Machine-learning estimates, not calculations

| formula | method | remark | result |
|---|---|---|---|
| P3121 GaPO4(10-10) on R-3 CaPdF6(01-12) | ML-estimated r2SCAN+rVV10 | - | separation work 0.59 J m⁻² |
| cubic Ag(100)/cubic ZnSe(110) interface | ML-estimated r2SCAN+rVV10 | this method failed a lab check: work of separation | separation work 0.78 J m⁻² |
| rhombohedral KLaS2(10-14)/cubic GeTe(110) interface | ML-estimated r2SCAN+rVV10 | - | separation work 0.45 J m⁻² |
| orthorhombic VB(010)/cubic LaMg(100) interface | ML-estimated r2SCAN+rVV10 | - | separation work 2.81 J m⁻² |
| hexagonal Hf5Ge3(10-10)/cubic YSe(100) interface | ML-estimated r2SCAN+rVV10 | - | separation work 1.99 J m⁻² |
| Im-3m Nb(111) on I4/mmm Na2HgO2(110) | ML-estimated r2SCAN+rVV10 | this method failed a lab check: work of separation | separation work 3.56 J m⁻² |
| cubic HfMo2(111)/orthorhombic RuB2(100) interface | ML-estimated r2SCAN+rVV10 | - | separation work 5.62 J m⁻² |
| TiAl(101)/La2SiO5(100) interface | ML-estimated r2SCAN+rVV10 | this method failed a lab check: a work of adhesion's change between two substrates | ideal work of separation (W_sep) 1.39 J m⁻² |
| orthorhombic TiGe2(010)/tetragonal Pd4Se(100) interface | ML-estimated r2SCAN+rVV10 | - | separation work 3.46 J m⁻² |
| Ba(110) on YB-ended YB2(11−21) (aluminium diboride structure) | ML-estimated r2SCAN+rVV10 | this method has passed no lab check, and failed one on pairs that react | ideal work of separation (W_sep) 1.72 J m⁻² |
| monoclinic TaTe2(20-1)/trigonal MgI2(0001) interface | ML-estimated r2SCAN+rVV10 | this method failed a lab check: work of separation | separation work 0.21 J m⁻² |
| P-3m1 PtSe2(0001) on P63/mmc Tc(0001) | ML-estimated r2SCAN+rVV10 | - | separation work 1.91 J m⁻² |